Crystal; Theory; n-SBH [eV]
ZnF2(100) covered by V(110); ML-r2SCAN+rVV10 with HSE06 band edges; 1.25